ML-r2SCAN + spin-orbit coupling predicts that BeSnSiO$_{5}$ (space group P2$_{1}$/m, No. 11) has a spin splitting of the valence band of 0.0 meV.